Machine-learning estimates for known or invented materials

[ML-r2SCAN] Al6 Ru4 Se1 Zn3 in P6_3/mmc: modulus of rigidity = 63 GPa
[ML-r²SCAN+rVV10] K2SnTe4 in P-1: modulus of rigidity = 7.1 GPa
[ML-r2SCAN] Al3 Cr12 Hf2 W1 in F-43m: modulus of rigidity = 96 GPa
[ML-r2SCAN] Co2 Ir3 Mo2 Rh2 V2 in Pn-3m: modulus of rigidity = 133 GPa
[ML-r2SCAN] Nb1 Os1 in P4/nmm: modulus of rigidity = 97 GPa
[ML-r2SCAN] YLa2F in P4mm: modulus of rigidity = 22.6 GPa
[ML-r2SCAN] As6 La4 Zn7 in Im-3m: modulus of rigidity = 31.8 GPa
[ML-r2SCAN] B2 Ni1 Sc1 in Cmcm: modulus of rigidity = 151 GPa
[ML-r2SCAN] K4 O12 Si3 Zr2 in R-3c: modulus of rigidity = 59 GPa
[ML-r²SCAN+U+rVV10] BiCrO4F in C2/m: modulus of rigidity = 17.0 GPa
[ML-r2SCAN] Co1 H4 Zr1 in Pbam: modulus of rigidity = 84 GPa
[ML-r²SCAN+U] Mn3 Mo1 O12 Ra2 Rb2 in Cm: modulus of rigidity = 34.4 GPa